1. Mn2PdPt3 (space group Pmc21), (120) surface: ML-PBEsol specific surface energy 2.12 J m-2
2. ReSi–AlN (0001) interface: ML-r2SCAN γ_int 2.33 J m-2
3. rhombohedral TiNb3O6 (10-11) covered by hexagonal Sm (0001): ML-r2SCAN+rVV10 (remark: this method failed a lab check) interfacial work of separation 2.33 J m-2
4. NaGeBiO5 (space group C2/c): ML-r2SCAN (remark: without LO-TO splitting) ω_max(Γ) 823 cm^-1